Estimated by a model fitted to DFT

| formula | symmetry | case | method | remark | result |
|---|---|---|---|---|---|
| alpha-Al2O3 | - | Sn_Al–V_Al center | ML-predicted HSE06 | shallow levels aren't counted | (2-/4-) charge transition level above the VBM 6.94 eV |
| monoclinic HfO2 | - | Li_i–O_i center | estimated HSE06 | - | pair binding energy for Li_i^{+} + O_i^{0} → (Li_i-O_i)^{+} (isolated defects minus complex) 0.25 eV |
| w-AlN | - | Mn_Al–Zr_Al center | ML-predicted HSE06 | - | pair binding energy for neutral defects (isolated defects minus complex) 3.06 eV |
| SiC | F-43m | F migration by the vacancy mechanism, 3C, on Si's site, paired with a vacancy of Si, charge 0 | ML-r2SCAN | - | migration barrier 5.6 eV |
| beta-Ga2O3 | - | Be_Ga–Fe_i center | ML-predicted HSE06 | shallow levels aren't counted | (2+/+) charge transition level above the VBM 0.44 eV |
| Si-I | - | Co_i–Fe_i center | estimated HSE06 | shallow levels aren't counted | (2+/+) charge transition level above the VBM 0.27 eV |
| alpha-quartz SiO2 | - | Sn_Si–Zn_Si center | ML-predicted HSE06 | shallow levels aren't counted | (-/2-) charge transition level below the CBM 4.84 eV |
| wurtzite GaN | P63mc | Lu_Ga–Si_N center | ML-predicted HSE06 | shallow levels aren't counted | (2+/+) charge transition level below the CBM 2.54 eV |
| cubic diamond (C) | - | Be_i–Li_i center | ML-estimated HSE06 | - | pair binding energy for neutral defects (isolated defects minus complex) 1.83 eV |
| ordered Hf0.5Zr0.5O2 | Pc | Be_Zr–Ti_Zr center, atomically ordered alloy | estimated HSE06 | - | pair binding energy for neutral defects (isolated defects minus complex) 0.44 eV |
| monoclinic ZrO2 | - | Ti_Zr–Mn_i center | ML-estimated HSE06 | shallow levels aren't counted | (3+/2+) charge transition level below the CBM 3.16 eV |
| SrTiO3 | I4/mcm | W migration by the interstitial mechanism, tetragonal, charge +4 | estimated HSE06 | - | migration barrier 2.71 eV |
| A-type La2O3 | - | N_O–Te_O center | ML-HSE06 | - | pair binding energy for neutral defects (isolated defects minus complex) 0.58 eV |
| CaF2 | Fm-3m | C_Ca–Sr_Ca center | estimated HSE06 | shallow levels aren't counted | (3-/4-) charge transition level above the VBM 8.23 eV |
| hafnon (HfSiO4) | - | V_O–Ni_i center | estimated HSE06 | shallow levels aren't counted | (4+/3+) charge transition level above the VBM 1.51 eV |
| InGaZnO4 | P2/m | P_In–Si_In center, atomically ordered alloy | ML-estimated HSE06 | - | pair binding energy for P_In^{2+} + Si_In^{+} → (P_In-Si_In)^{3+} (isolated defects minus complex) 0.15 eV |
| alpha-quartz GeO2 | P3121 | N_O–Na_i center | surrogate HSE06 | - | pair binding energy for N_O^{-} + Na_i^{+} → (N_O-Na_i)^{0} (isolated defects minus complex) 1.19 eV |